A fitted model's guesses for materials that may not exist (not first-principles results).

ML-r2SCAN shifted to the HSE06 gap + SOC run on SnBr₄ (P4̄3m, no. 215) finished: predicted onset above band gap = 0.05 eV
ML-r2SCAN shifted to the HSE06 gap + SOC run on Pb3Al2Cl12 (P21/c) finished: predicted onset above band gap = 0.03 eV
ML-r2SCAN+rVV10 shifted to the HSE06 gap run on USe₂Cl₂ (P1̄, no. 2) finished: predicted onset above band gap = 0.07 eV
ML-r2SCAN+rVV10 shifted to the HSE06 gap run on Cs₂OHBr (P2₁/m, no. 11) finished: predicted onset above band gap = 0.17 eV
ML-r2SCAN shifted to the HSE06 gap + SOC run on Ga₂Pb₃F₁₂ (P2/m, no. 10) finished: predicted onset above band gap = 0.12 eV
ML-r2SCAN shifted to the HSE06 gap run on Ac₂SrF₈ (Cm, no. 8) finished: predicted onset above band gap = 0.21 eV
ML-r2SCAN shifted to the HSE06 gap run on Cs3NaZn2H8 (P-3m1) finished: predicted onset above band gap = 0.25 eV
ML-r2SCAN shifted to the HSE06 gap + SOC run on Na3ICl2 (F-43m) finished: predicted onset above band gap = 0.08 eV
ML-r2SCAN+rVV10 shifted to the HSE06 gap run on MgCuK₂Cl₅ (Cmc2₁, no. 36) finished: predicted onset above band gap = 0.33 eV
ML-r2SCAN+rVV10 shifted to the HSE06 gap run on LiFeSe2 (I-42d) finished: predicted onset above band gap = 0.31 eV
ML-r2SCAN shifted to the HSE06 gap run on ZnGdTlF₆ (P4/n, no. 85) finished: predicted onset above band gap = 0.19 eV
ML-r2SCAN+rVV10 shifted to the HSE06 gap run on Se11H15ClN4O (P-1) finished: predicted onset above band gap = 0.08 eV
ML-r2SCAN+U shifted to the HSE06 gap run on MnCs₃F₇ (P4/mbm, no. 127) finished: predicted onset above band gap = 0.84 eV
ML-r2SCAN+rVV10 shifted to the HSE06 gap run on Si7H5ClO3 (P21/c) finished: predicted onset above band gap = 0.10 eV
ML-r2SCAN+U shifted to the HSE06 gap run on Mo2CuMgMn2F14 (P-1) finished: predicted onset above band gap = 0.07 eV
ML-r2SCAN shifted to the HSE06 gap run on Zn6Si2Mo2S3O13 (P-1) finished: predicted onset above band gap = 0.10 eV
ML-r2SCAN shifted to the HSE06 gap run on LiSbO2 (I41/a) finished: predicted onset above band gap = 0.25 eV
ML-r2SCAN shifted to the HSE06 gap run on KGa(TiO3)2 (R-3) finished: predicted onset above band gap = 0.11 eV
ML-r2SCAN+rVV10 shifted to the HSE06 gap run on As₆Pb₄BrClO₁₂ (P2₁/c, no. 14) finished: predicted onset above band gap = 0.13 eV
ML-r2SCAN shifted to the HSE06 gap run on HfP₂O₇ (P2₁, no. 4) finished: predicted onset above band gap = 0.15 eV
ML-r2SCAN shifted to the HSE06 gap run on LaSc₃B₄O₁₂ (R32, no. 155) finished: predicted onset above band gap = 0.18 eV
ML-r2SCAN shifted to the HSE06 gap + SOC run on Mg₃Tl₂I₈ (C2/m, no. 12) finished: predicted onset above band gap = 0.16 eV
ML-r2SCAN shifted to the HSE06 gap run on TlCsTeF₆ (P3, no. 143) finished: predicted onset above band gap = 0.11 eV
ML-r2SCAN+U shifted to the HSE06 gap run on Rh₃GaMn₂O₈ (R3̄m, no. 166) finished: predicted onset above band gap = 0.22 eV
ML-r2SCAN shifted to the HSE06 gap run on K₂S₅O₁₆ (C2/c, no. 15) finished: predicted onset above band gap = 0.79 eV
ML-r2SCAN+U shifted to the HSE06 gap run on Ni₄MoP₂WO₁₄ (Pm, no. 6) finished: predicted onset above band gap = 0.14 eV
ML-r2SCAN shifted to the HSE06 gap run on NbHfAlO₆ (P3̄1c, no. 163) finished: predicted onset above band gap = 0.29 eV
ML-r2SCAN+rVV10 shifted to the HSE06 gap run on Na3Bi2SbTeSe5 (Pnma) finished: predicted onset above band gap = 0.33 eV
ML-r2SCAN+U shifted to the HSE06 gap run on Cu₃CdLiK₃Cl₁₂ (P1̄, no. 2) finished: predicted onset above band gap = 0.07 eV
ML-r2SCAN shifted to the HSE06 gap run on CuNaCl₂ (R3̄m, no. 166) finished: predicted onset above band gap = 0.86 eV
ML-r2SCAN shifted to the HSE06 gap + SOC run on Hf2Ir2InSb (Pm) finished: predicted onset above band gap = 0.15 eV
ML-r2SCAN+rVV10 shifted to the HSE06 gap run on Ba₂P₂S₆ (P2₁/c, no. 14) finished: predicted onset above band gap = 0.16 eV